At the ML-r²SCAN level, SrIn2As2 (20-23) (space group P63/mmc) shows a specific surface energy of 0.73 J/m2.

According to ML-r²SCAN, the (11-21) surface of Ba24HgHf5O36 (space group P-3) has a specific surface energy of 0.74 J/m2.